About these data: all values are estimated by a machine-learned model of the named method and are neither calculated nor measured. Some random noise has been added.

Turning to the Ni_i defect at the Mo3Ge/Si(110) interface (remark: an idealized interface), the estimated r²SCAN energy of segregation (dopant at the optimal interface site minus dopant in the semiconductor) amounts to about -1.95 eV.
For one silver atom in an interstitial position in the interfacial region of a-ScTaO4/Si(001) (remark: an idealized interface; a learned potential made the glass), the segregation energy (best interface site versus semiconductor bulk, negative values favour pile-up) expected from estimated r²SCAN is -1.83 eV.
Question: For an interface between a-SnO2 and Si(001) containing one aluminum atom in place of a host Si atom (remark: an idealized interface; a learned potential made the glass), what is the interfacial dopant segregation energy in estimated r²SCAN? Answer: -1.5 eV.
Estimated segregation energy (best interface site versus semiconductor bulk, negative values favour pile-up) for tantalum at an interstitial site at the interface of Si(110) with an overlayer of ErSi (remark: an idealized interface) (estimated r²SCAN): -1.8 eV.
With estimated r²SCAN, the minimum segregation energy (interface minus semiconductor interior, at the most favourable site) for the HfOs/Si(110) heterointerface hosting interstitial cobalt (remark: an idealized interface) is about -2.48 eV.
Next is magnesium on a host lattice site at an interface site in the Lu3Si5/Ge(111) stack (remark: an idealized interface), where estimated r²SCAN puts the dopant segregation energy (positive if the dopant prefers the semiconductor interior to every interface site) at -2.7 eV.
The estimated r²SCAN result for the interface segregation energy (lowest-energy interface site minus semiconductor bulk site) of sodium at an interstitial site at the buried interface of Pt3In-covered Si(001) (remark: an idealized interface) is -2.1 eV.
For the sulfur-on-Si substitution at the SiGe(001) face beneath a layer of Ti3Sb (remark: an idealized interface), the estimated r²SCAN interface segregation energy (lowest-energy interface site minus semiconductor bulk site) is -3.0 eV.
For the segregation energy (negative when the best interface site is more stable than a site inside the semiconductor) of the a-HfSiO4/Si(001) interface with an extra aluminum atom between lattice sites (remark: an idealized interface; a learned potential made the glass), estimated r²SCAN yields -2.2 eV.
For reference, the estimated r²SCAN dopant segregation energy (best interface site relative to the semiconductor interior, negative if the interface is preferred) for interstitial gold at the SiGe(110) face beneath a layer of HfIr3 (remark: an idealized interface) is about -1.6 eV.
For reference, the estimated r²SCAN segregation energy (final minus initial energy as the dopant leaves the semiconductor interior for the best interface site) for one lithium atom in an interstitial position at the interface that Si(111) forms with Zn (remark: an idealized interface) is about -0.6 eV.
Note that the estimated r²SCAN bulk-to-interface transfer energy (dopant energy at the best interface site minus that in the semiconductor) for gold at an interstitial site at the plane of contact between TiB2 and Si(111) (remark: an idealized interface) is -2.0 eV.
The short answer is that the estimated r²SCAN bulk-to-interface transfer energy (dopant energy at the best interface site minus that in the semiconductor) for carbon substituting for Si at the plane of contact between Zr5Te4 (relaxed from COD 8101423) and Si(110) (remark: an idealized interface) is about -1.9 eV.
The estimated r²SCAN functional places the segregation energy (energy change on moving the dopant from inside the semiconductor to its most stable interface site) for the V4As3/Si(111) interface with boron on a host lattice site (remark: an idealized interface) at -0.3 eV.
The interfacial segregation energy (energy at the preferred interface site, taking the semiconductor interior as zero) obtained with estimated r²SCAN for a substitutional beryllium atom at the interface that Si(111) forms with WGe2 (MoSi2 type) (remark: an idealized interface) is about -1.9 eV.
